Surrogate-model predictions

film of IrGe (011) on Gd3GaO6 (110) by ML-predicted r²SCAN+rVV10 (remark: this method failed a lab check: work of separation) -> ideal work of separation 1.37 J/m^2
film of ScPt3 (100) on Zr3Al3C5 (0001) by ML-predicted r²SCAN+rVV10 -> ideal work of separation 4.23 J/m^2